Machine-learning estimates:

Rb₄Mn₃SiP₄ [R3m, rhombohedral] by ML-DFT-HSE06 -> predicted band-gap energy 0.36 eV
Ba₂GaSb₂F [C2/c, monoclinic] by ML-DFT-HSE06 -> predicted band-gap energy 0.84 eV
KW₃O₉ [P2₁/m, monoclinic] by ML-DFT-HSE06 -> predicted band-gap energy 0.00 eV
YCuP₂ [P4/nmm, tetragonal] by ML-DFT-HSE06 -> predicted band-gap energy 0.00 eV
Y2Mg3ONSe3Br [P21/m] by ML-DFT-HSE06 -> predicted band-gap energy 3.02 eV
Tl₄C₂I₃Br [P2₁2₁2, orthorhombic] by ML-DFT-HSE06 -> predicted band-gap energy 2.38 eV
GeTeCl₂ [P2₁/m, monoclinic] by ML-DFT-HSE06 -> predicted band-gap energy 1.80 eV
BaCd₂(PO₄)₂ [R3̄, rhombohedral] by ML-DFT-HSE06 -> predicted band-gap energy 4.92 eV
LiMgVO₄ [F4̄3m, cubic] by ML-DFT-HSE06 -> predicted band-gap energy 5.38 eV
Si₂SnO₆ [P4₂/mnm, tetragonal] by ML-DD-RSH-CAM with spin-orbit coupling -> predicted band-gap energy 6.48 eV
MoO2F2 [P63] by ML-DFT-HSE06 -> predicted band-gap energy 4.72 eV
Pb₃Fe₂W₂S₁₂ [Pm, monoclinic] by ML-DFT-HSE06 -> predicted band-gap energy 1.37 eV
Pb₁₅PdS₃₂ [I4, tetragonal] by ML-DFT-HSE06 -> predicted band-gap energy 0.87 eV
CsGa(NH₂)₄ [P4/n, tetragonal] by ML-DFT-HSE06 -> predicted band-gap energy 4.69 eV
Pr₃CdAlSi₃O₁₀N₂ [I4₁/a, tetragonal] by ML-DFT-HSE06 (remark: 4f levels left out) -> predicted band-gap energy 4.22 eV
V₃SiI₃Br₄ [Cm, monoclinic] by ML-DFT-HSE06 -> predicted band-gap energy 2.52 eV
Ba₂ErTbO₆ [C2/m, monoclinic] by ML-GW (G0W0@r2SCAN) (remark: 4f levels left out) -> predicted band-gap energy 5.14 eV
SrAl2O4 [P4/nbm] by ML-DFT-HSE06 -> predicted band-gap energy 5.93 eV
GeO [I4/m] by ML-DFT-HSE06 -> predicted band-gap energy 2.30 eV
CuAuIn2Te4 [I-4] by ML-DFT-HSE06 -> predicted band-gap energy 0.57 eV
CuMgCrTe₃ [R3m, rhombohedral] by ML-DFT-HSE06 -> predicted band-gap energy 0.24 eV
Cs₂AuBr₇ [I4/mmm, tetragonal] by ML-DFT-HSE06 -> predicted band-gap energy 1.73 eV
MnInAlSe₄ [I4̄, tetragonal] by ML-DFT-HSE06 -> predicted band-gap energy 2.65 eV
C₁₀H₅F₅Fe [C2/c, monoclinic] by ML-DFT-HSE06 -> predicted band-gap energy 4.59 eV
Mg₂Ti₃O₈ [Cmmm, orthorhombic] by ML-DFT-HSE06 -> predicted band-gap energy 3.91 eV
Ca₂YNbO₆ [P2₁/c, monoclinic] by ML-DFT-HSE06 -> predicted band-gap energy 5.02 eV
Ag₃GaSiO₅ [Pna2₁, orthorhombic] by ML-DFT-HSE06 -> predicted band-gap energy 1.84 eV
BaZrPoO₆ [P312, trigonal] by ML-DFT-HSE06 -> predicted band-gap energy 3.16 eV
KNiAsO₄ [R3̄, rhombohedral] by ML-DFT-HSE06 -> predicted band-gap energy 4.83 eV
RbIn₂NpI₆ [R3, rhombohedral] by ML-DFT-HSE06 -> predicted band-gap energy 3.00 eV
Ba₂Np₃S₈ [P6̄2m, hexagonal] by ML-DFT-HSE06 -> predicted band-gap energy 1.37 eV
C₄K₉CaF₂N₃O₁₁ [P1̄, triclinic] by ML-DFT-HSE06 -> predicted band-gap energy 4.33 eV